These calculated values have been blurred a little, so none is exact

With approximate HSE06, we obtain for O(i) in charge state 0 in SiC (F-43m) (3C) (remark: r2SCAN's barrier changed by +0.33 eV from the smaller supercell to the larger, so it may not be converged in the cell's size) an activation energy for migration (in all three dimensions) of 3.2 eV.